Neural-network predictions for materials that may not exist

ML-r2SCAN with hybrid band edges gives an In₀.₈Y₀.₂Te₁.₅/GaN gate stack (remark: a learned potential made the glass; this method failed a lab check) an electron barrier of 0.8 eV.